Predictions of a model fitted to DFT for materials that may not exist

Within ML-r2SCAN+rVV10, amorphous Sn56B27La17 oxide (remark: a learned potential made the glass) is found to have a formation energy per atom (E$_{form}$) of -2.27 eV/atom.
SrAl$_8$PdRh in Pbam, orthorhombic was studied in ML-r2SCAN, where its plasma energy ħω_p equals 3.95 eV.
Within ML-r2SCAN, an Ir$_2$P/CdSe(000-1) Schottky contact is found to have an areal energy density of the interface of 1.03 J m⁻².
Within ML-r2SCAN+rVV10, Mg2ZnCdTe2Se2 in P3m1 is found to have a κ$_L$ (avg., isotopically pure, 300 K, r2SCAN-BTE) of 6.9 W/(m K).
Within ML-r2SCAN+rVV10, ZrAl$_7$Fe$_4$Si$_3$ in P4/m, tetragonal is found to have a compression modulus of 144 GPa.
Within ML-r2SCAN, the MnBRu3W(1 0 5) surface in I-4m2 is found to have a surface energy per unit area of 2.81 J m⁻².
A missing nitrogen atom in magnesium germanium nitride (MgGeN$_2$) in I-42d, tetragonal was studied in ML-HSE06 (remark: further charges may be stable), where its (+/0) thermodynamic transition level above the valence band edge equals 2.76 eV.
Lu$_2$OS$_2$ in C2/c, monoclinic was studied in ML-r2SCAN, where its high-frequency dielectric constant ε$_∞$ (r2SCAN) equals 5.57.
Ta$_2$Ru$_3$Zn in P-3m1, trigonal was studied in ML-r2SCAN, where its estimated energy band gap equals 0.00 eV.
Within ML-r2SCAN+rVV10, spinel ZnSc$_2$S$_4$ is found to have a κ$_L$ (avg., isotopically pure, 300 K, r2SCAN-BTE) of 9.4 W/(m K).
In$_6$Te$_3$Se$_{10}$S$_5$ in P2$_1$/c, monoclinic was studied in ML-r2SCAN+rVV10, where its estimated energy band gap equals 1.45 eV.
Within ML-r2SCAN, amorphous 93.6SiO$_2$-6.4Y$_2$O$_3$ (mol%) (remark: a learned potential made the glass) is found to have a formation energy per atom (ΔE$_f$) of -3.01 eV/atom.
Within ML-r2SCAN, amorphous Ti$_{0.49}$Si$_{0.39}$Al$_{0.12}$O$_{1.716}$N$_{0.149}$ (remark: a learned potential made the glass) is found to have a formation energy per atom (ΔE$_f$) of -2.80 eV/atom.
Within ML-r2SCAN, a ZrNi/ZnO(10-10) Schottky contact is found to have an areal energy density of the interface of -2.93 J m⁻².
Within ML-r2SCAN+rVV10, K$_3$AlGe$_2$Bi$_2$S$_8$ in C2/c, monoclinic (300 K) is found to have a κ$_L$ (isotopically pure) of 0.77 W/(m K).
Within ML-HSE06, C$_{28}$H$_{20}$Cl$_6$N$_4$ in P-1, triclinic is found to have an estimated energy band gap of 2.13 eV.